Within ML-DFT-r2SCAN, BaSrY₂Cu₂O₆ (R3̄m) is found to have a Tr(κ_L)/3 of the isotopically pure material at 300 K (BTE, r2SCAN functional) of 5.6 W m-1 K-1.

Within ML-r²SCAN+rVV10, La₇HoHf₄Se₂₀ (R3) (temperature: 300) is found to have a Tr(κ_L)/3 of the isotopically pure material at 300 K (BTE, r2SCAN functional) of 0.88 W m-1 K-1.

Within ML-DFT-r2SCAN, CdCuSiAgS4 (I-42m) (temperature: 300) is found to have a Tr(κ_L)/3 of the isotopically pure material at 300 K (BTE, r2SCAN functional) of 1.55 W m-1 K-1.

Within ML-r²SCAN+rVV10, GaSb₂ (Pna2₁) is found to have a Tr(κ_L)/3 of the isotopically pure material at 300 K (BTE, r2SCAN functional) of 6.5 W m-1 K-1.

Within ML-DFT-r2SCAN, CsRb₅BaSi₈O₂₀ (Pm) (temperature: 300) is found to have a Tr(κ_L)/3 of the isotopically pure material at 300 K (BTE, r2SCAN functional) of 0.69 W m-1 K-1.

Within ML-DFT-r2SCAN, Mg2TaN3 (Cmc21) is found to have a Tr(κ_L)/3 of the isotopically pure material at 300 K (BTE, r2SCAN functional) of 35 W m-1 K-1.

Within ML-DFT-r2SCAN, ZnInAsS (R3m) (300 K) is found to have a k_L (no isotope scattering) of 8.6 W m-1 K-1.

Within ML-DFT-r2SCAN, ZnSrGe2O6 (C2/c) (at 300 K) is found to have a k_L (no isotope scattering) of 3.5 W m-1 K-1.

Within ML-DFT-r2SCAN, Ba₃CePu₂O₉ (P3̄m1) (temperature: 300) is found to have a Tr(κ_L)/3 of the isotopically pure material at 300 K (BTE, r2SCAN functional) of 2.34 W m-1 K-1.

Within ML-DFT-r2SCAN, KRb₄LiCo₂F₁₂ (Fm3̄m) is found to have a Tr(κ_L)/3 of the isotopically pure material at 300 K (BTE, r2SCAN functional) of 1.03 W m-1 K-1.

MgMnCr₄O₈ (I4̄m2) (300 K) was studied in ML-r²SCAN+U, where its k_L (no isotope scattering) equals 37 W m-1 K-1.

Within ML-r²SCAN+rVV10, HgBeSe₂ (P4₁2₁2) (300 K) is found to have a k_L (no isotope scattering) of 1.11 W m-1 K-1.

Within ML-DFT-r2SCAN, Zn₂Ga₂AsPSe₂ (I4̄) (300 K) is found to have a k_L (no isotope scattering) of 17.4 W m-1 K-1.

Within ML-DFT-r2SCAN, Ca4PdO6 (R-3c) (temperature: 300) is found to have a Tr(κ_L)/3 of the isotopically pure material at 300 K (BTE, r2SCAN functional) of 3.9 W m-1 K-1.

Within ML-DFT-r2SCAN, SrMg2S3 (Immm) (at 300 K) is found to have a k_L (no isotope scattering) of 3.5 W m-1 K-1.

Zn₂Ge₂AsP₃ (C2) was studied in ML-DFT-r2SCAN, where its Tr(κ_L)/3 of the isotopically pure material at 300 K (BTE, r2SCAN functional) equals 30.6 W m-1 K-1.